compound	space group	theory	static dielectric constant κ
Tl$_3$IBr$_2$	P6/m, no. 175	ML-HSEsol	16.0